Estimates, from a fitted model

# ML-estimated modulus of compression [GPa]; ML-estimated Debye temperature [K]; ML-estimated volume per atom [Å^3]
CaCo2F10Ru = 54 350 13.1
CuF4H12I6O12S2 = 16 191 14.9
Al9Fe2O = 120 507 14.5
EuMn2O5Sn = 130 399 12.7
Fe3P0.44S0.56 = 150 368 12.0
GeTi2 (#62) = 140 485 16.2
YbO2 = 180 399 12.0
As2CeO8Rb2 = 44 291 17.3